Estimates from a network trained on simulations:

Task: estimate the ML-r2SCAN and HSE06 result for ZnSn6Rh2Se9S7 [P-1].
Answer: ion-clamped dielectric constant 8.2

Q: What does ML-r2SCAN with HSE06 band edges give for the Ga2AsP(001)–LaB6 interface (remark: this method failed a lab check)?
A: The φ_Bn is 0.90 eV.